Machine-learning estimates for possibly hypothetical materials (not first-principles results):

[ML-r²SCAN] ScGaSn (space group C2/c, no. 15): mean linear CTE at 300 K = 15.7 10⁻⁶/K
[ML-RPBE] PrNi₄Cu (0001) (space group P6/mmm, no. 191): hydrogen adsorption energy calculated with the RPBE functional = -0.72 eV
[ML-r²SCAN] SiTaTiScOxNy glass (Si:Ta:Ti:Sc = 67:12:12:9, O:N = 69:31) (remark: a learned potential made the glass): predicted bandgap with tail states = 2.22 eV
[ML-r²SCAN+rVV10] ErZnGe (space group I-42m): shear elastic modulus = 60 GPa
[ML-r²SCAN] La₆Cr₂Bi (space group Immm, no. 71): plasma frequency ω_p = 1.62 eV
[ML-r²SCAN] LaPdIn (space group P6̄2m, no. 189), In and Pd on each other's sites, charge: 0: energy required to interchange two atoms on nearby lattice sites = 1.03 eV
[ML-r²SCAN] a-SiO₂/a-HfO₂ heterostructure with a ternary oxide interlayer of 75 cation% Na and 25 cation% Nd (remark: a learned potential made the glass; this method failed a lab check; the HfO2 is largely crystalline): threshold voltage shift = -1.378 V
[ML-r²SCAN] OsZr on amorphous HfO2 with 7 O/nm² between them (remark: a learned potential made the glass): work per unit area to separate the interface without relaxation = 3.31 J m⁻²
[ML-r²SCAN] Ga₁₁W₂ (space group C2/m, no. 12): formation energy = 0.04 eV atom⁻¹
[ML-r²SCAN+rVV10] Ti(0001) on ZrO2(110) (polar orthorhombic hafnia structure) (remark: this method failed a lab check): interface separation energy = 2.79 J m⁻²
[ML-r²SCAN with HSE06 band edges] Ra₂PbTeO₆ (space group Fm3̄m, no. 225), vacancy on the Pb sublattice (VPb), at the defect's most favorable μ limit (remark: further charges may be stable): formation energy (E_F = E_g/2) = -0.35 eV
[ML-r²SCAN+rVV10] Ge₅H₁₃N₃O₅ (space group P2₁, no. 4): m_h* = 2.87 m0